Tl in an hcp Co matrix (T = 550 K) by ML-r²SCAN -> free energy of grain boundary segregation -0.83 eV
gold in platinum at 750 K by ML-r²SCAN -> free energy of grain boundary segregation -0.15 eV
selenium in rhodium at 500 K by ML-r²SCAN -> free energy of grain boundary segregation -1.14 eV
hafnium in aluminum at 600 K by ML-r²SCAN -> free energy of grain boundary segregation -0.33 eV
As in Au at 650 K by ML-r²SCAN -> free energy of grain boundary segregation -0.38 eV
gold in copper at 700 K by ML-r²SCAN -> free energy of grain boundary segregation -0.32 eV
carbon in tungsten at 500 K by ML-r²SCAN -> free energy of grain boundary segregation -2.85 eV
ruthenium in aluminum at 900 K by ML-r²SCAN -> free energy of grain boundary segregation -0.47 eV